| Crystal | Theory | Remark | Separation work [J m⁻²] |
|---|---|---|---|
| Co(0001)/W2C(111) (ζ-Fe2N structure) | ML-r2SCAN+rVV10 | this method failed a lab check | 3.82 |
| Ni(111)/BP(110) (zinc blende structure) | ML-r2SCAN+rVV10 | this method failed a lab check | 3.14 |
| Ni(001)/Ti-ended Ti2SnC(0001) (211 MAX structure) | ML-r2SCAN+rVV10 | this method failed a lab check | 5.44 |
| Mo(110) on HfN(001) (rock salt structure) | ML-r2SCAN+rVV10 | this method failed a lab check | 3.59 |
| Li(110)/N-ended TaN(11−21) (ε-TaN structure) | ML-r2SCAN+rVV10 | this method failed a lab check | 2.40 |
| Fe(110)/B-ended VB2(0001) (aluminium diboride structure) | ML-r2SCAN+rVV10 | this method failed a lab check | 5.05 |
| Pt3Sn(111)/TiSi-ended Ti5Si3(10−11) (Mn5Si3 structure) | ML-r2SCAN+rVV10 | this method failed a lab check | 3.88 |
| Mo(110) on CoSi2(111) (fluorite structure) | ML-r2SCAN+rVV10 | this method failed a lab check | 4.46 |
| NiAl(110)/Mg-ended KMgF3(001) (cubic perovskite structure) | ML-r2SCAN+rVV10 | this method failed a lab check | 0.51 |
| Zn(0001)/TaC(110) (rock salt structure) | ML-r2SCAN+rVV10 | this method failed a lab check | 2.78 |
| Cr(110)/MoSi-ended Mo5Si3(110) (W5Si3 structure) | ML-r2SCAN+rVV10 | this method failed a lab check | 4.36 |
| Cr(110)/CoSi2(111) (fluorite structure) | ML-r2SCAN+rVV10 | this method failed a lab check | 4.09 |
| Sb(0001)/VC(001) (rock salt structure) | ML-r2SCAN+rVV10 | this method failed a lab check | 0.61 |
| Ag(001)/BaWO4(101) (scheelite structure) | ML-r2SCAN+rVV10 | this method failed a lab check | 0.44 |
| Ba(110)/CaSnO3(001) (orthorhombic perovskite structure) | ML-r2SCAN+rVV10 | this method failed a lab check | 2.30 |
| RuAl(110) on YB6(111) (calcium hexaboride structure) | ML-r2SCAN+rVV10 | this method failed a lab check | 2.88 |